Properties predicted by machine learning for materials that may not exist (not first-principles results):

[ML-DFT-r2SCAN] ScRh3 on CdZnTe2(001): interface energy E_int = 0.21 J m-2
[ML-DFT-r2SCAN] MoIr3 contact on BP(001): interface energy E_int = 1.64 J m-2
[ML-DFT-r2SCAN] Zr3Cu4Si2 contact on GaN(000-1): interface energy E_int = -0.40 J m-2
[ML-DFT-r2SCAN] VZn3 contact on SiGe(100): interface energy E_int = 0.94 J m-2
[ML-DFT-r2SCAN] YC2 on Si(001): interface energy E_int = 0.24 J m-2
[ML-DFT-r2SCAN] ScIn3 on Si(111), with segregated Pt: interface energy E_int = -0.02 J m-2
[ML-DFT-r2SCAN] Ti4P3 contact on AlGaN2(10-10): interface energy E_int = 1.00 J m-2
[ML-DFT-r2SCAN] RhTe contact on AlGaN2(0001): interface energy E_int = 1.45 J m-2
[ML-DFT-r2SCAN] AuSb2 contact on Ga2AsP(001): interface energy E_int = 0.75 J m-2
[ML-DFT-r2SCAN] FeSn contact on c-BN(001): interface energy E_int = 4.71 J m-2
[ML-DFT-r2SCAN] PdSi contact on O-terminated diamond(110): interface energy E_int = -1.55 J m-2
[ML-DFT-r2SCAN] MoN on Ge(111): interface energy E_int = -2.21 J m-2
[ML-DFT-r2SCAN] YSi contact on Ga2AsSb(110): interface energy E_int = -0.22 J m-2
[ML-DFT-r2SCAN] LaZn4 on Si(001), with segregated Ga: interface energy E_int = 0.49 J m-2
[ML-DFT-r2SCAN] Ni3Sn4 contact on Ga2AsP(001): interface energy E_int = 0.92 J m-2
[ML-DFT-r2SCAN] Sm contact on BeTe(001): interface energy E_int = -1.74 J m-2